Please note that all values here are machine-learned estimates of the indicated method's results, not actual calculations or measurements. Some random noise has been added.

The binding energy that ML-estimated HSE06 assigns to an extra O atom between lattice sites directly beside an empty Hf lattice site in HfO2 (Pca21) (remark: all defects neutral) is about 3.5 eV.
Using ML-estimated HSE06, we find that the pair stabilization energy (energy saved by combining two neutral defects into a neutral complex) for the centre in monoclinic ZrO2 resulting from the capture of an interstitial O atom by the O vacancy is 7.1 eV.
In the ML-estimated HSE06 description of the product of a single F adatom falling into a single Se vacancy in monolayer WSe2, the binding energy (separated minus paired, all defects neutral) is about 3.7 eV.
For the NiAl(110)/N-ended ε-Fe2N-type Ta2N(-12-11) interface after the addition of N at 6.9 atoms per nm² (remark: not checked against measurements), we find the ML-estimated r2SCAN work of adhesion (energy per area to part the interface into relaxed surfaces, leaving the impurity where the energy is lower) to be 2.2 J/m2.
Property: pair binding energy (neutral charge states, negative if unbound); system: the 1NN complex of the S interstitial with substitutional Be on the Ti site in TiO2 (I41/amd); ML-estimated HSE06 value: 3.0 eV.
Within ML-estimated HSE06, the neutral complex binding energy for one Cu atom in place of a host Ge atom adjacent to a substitutional W atom in Ge (Fd-3m) comes to about 0.8 eV.
